None of the values below was calculated or measured; each is a machine-learned estimate of what the named method would yield. Some random noise has been added.

In the ML-HSE06 description of an extra Mo atom between lattice sites added to the vacancy-dopant cluster S2V in germanium (remark: all defects neutral), the interstitial-to-cluster binding energy is 2.3 eV.
If you need the energy of segregation (dopant at the optimal interface site minus dopant in the semiconductor) for a single Sc interstitial located at the Si(001)/amorphous ErLaO3 boundary (remark: an idealized interface; a learned potential made the glass), ML-r2SCAN gives -5.4 eV.
The ML-r2SCAN interfacial dopant segregation energy for a substitutional As atom at the interface between amorphous La2O3 and Si(001) (remark: an idealized interface; a learned potential made the glass) is about -0.50 eV.
With the ML-HSE06 functional, the binding energy (separated minus paired, all defects neutral) for the nearest-neighbour pair of the Ag_i defect and interstitial N in bulk 2H-WSe2 works out to about 1.3 eV.
At the ML-r2SCAN+rVV10 level, the interfacial work of separation (both surfaces relaxed, impurity retained by the one that binds it more strongly) for C54-type TiSi2(010) covered first with 10.3 atoms of Cl per square nanometre and then with Ta(110) (remark: this method has passed no lab check, and failed one on pairs that react) is 0.4 J/m².
System: the Hf(0001)/HfO2(111) (baddeleyite structure) stack with 1.2e15 C atoms per square centimetre between the layers (remark: this method failed a lab check: a work of adhesion's change between two substrates); functional: ML-r2SCAN+rVV10; film-substrate work of separation (including relaxation, with the impurity remaining on the surface where it is more stable): 0.33 J/m2.
Result for a single P atom replacing Ge located at the Ge(110)/Ni3Sn4 boundary (remark: an idealized interface), ML-r2SCAN level, interfacial segregation energy (energy at the preferred interface site, taking the semiconductor interior as zero): -1.4 eV.
Going by ML-HSE06, the binding energy (drop in energy from two distant neutral defects to one neutral pair) for a complex of an interstitial vanadium atom and N occupying one O site at nearest-neighbour separation in InGaZnO4 should be about 3.2 eV.
Question: For the first-neighbour pair formed by Cr occupying one In site and an interstitial Ni atom in In2O3 (Ia-3), what is the pair binding energy (energy of the isolated neutral defects minus that of the neutral pair) in ML-HSE06? Answer: about 0.8 eV.
The table lists the ML-HSE06 binding energy (drop in energy from two distant neutral defects to one neutral pair) for substitutional In on the Ge site directly beside one Cd atom in place of a host Ge atom in SiGe, ordered as zinc blende (the real alloy is random) as 0.9 eV.
For a system consisting of the Cr(110)/α-cristobalite-type SiO2(101) boundary decorated with 4.9 atoms of N per square nanometre (remark: this method failed a lab check: a work of adhesion's change between two substrates), the ML-r2SCAN+rVV10 relaxed work of separation (impurity left on the energetically preferred surface) is about 0.26 J/m².
The entry for Pt(111) deposited over 2/3 ML of N on rhenium trioxide-type ReO3(110) (remark: this method has passed no lab check, and failed one on pairs that react) records the ML-r2SCAN+rVV10 relaxed work of separation (impurity left on the energetically preferred surface) as 0.42 J/m2.
System: an interstitial Co atom bound to the dopant-decorated vacancy Mg4V in germanium; functional: ML-HSE06; attachment energy (one extra neutral interstitial joining a neutral cluster, positive if bound): 1.9 eV.
The short answer is that the ML-HSE06 defect-pair binding energy for substitutional P on the O site paired with Si at a site normally held by Al at nearest-neighbour distance in α-Al2O3 (remark: all defects neutral) is about 5.05 eV.
The ML-HSE06 value of the defect-pair binding energy (all species neutral, positive for attraction) for the nearest-neighbour pair of a substitutional Mg atom and one F atom in place of a host Ge atom in germanium is 2.8 eV.
The relaxed separation work (lower of the values for leaving the impurity on the film or on the substrate) obtained with ML-r2SCAN+rVV10 for a film of Au(111) on rhombohedral trifluoride-type AlF3(11-20) with 4.3 atoms of H per square nanometre at the interface (remark: this method failed a lab check: a work of adhesion's change between two substrates) is 0.3 J/m2.
For reference, the ML-HSE06 binding energy (separated minus paired, all defects neutral) for the first-neighbour pair formed by N at a site normally held by O and one P atom in place of a host O atom in SnO is 0.0 eV.
